Learned estimates of DFT results for known or invented materials (not simulated directly)

At the ML-r²SCAN+rVV10 level, the (210) surface of AgGe3Te4 in Pm-3m shows a surface energy of 0.4 J/m².

At the ML model of the study of adsorption in HSE06+D4 (starting from r²SCAN's structures) level, the rhombohedral Al3InSnSe2 (0001) surface in R-3m, no. 166 shows an adsorption energy of O by HSE06+D4 of 0.0 eV.